Estimated by a model fitted to DFT

Formula; Symmetry; Case; Theory; Remark; Result
α-quartz SiO2; -; one Cu atom in an interstitial position as a nearest neighbour of a single Cr interstitial; estimated HSE06; -; neutral complex dissociation energy 1.91 eV
α-Al2O3; R-3c; substitutional B on the Al site and Li substituting for Al side by side; ML-predicted HSE06; -; charge-conserving binding energy for B_Al(0) + Li_Al(0) → B_Al–Li_Al(0) 1.11 eV
bixbyite Sc2O3; -; Ti on Sc's site next to interstitial Cu; ML-HSE06; shallow levels aren't counted; transition level above valence band (+2/+1) 3.64 eV
zinc-blende SiGe; -; N at an interstitial site directly beside S at a site normally held by Ge, an ordered alloy; ML-HSE06; -; binding energy (positive if they attract) (S_Ge(+2) + N_i(-1) → S_Ge–N_i(+1)) 1.53 eV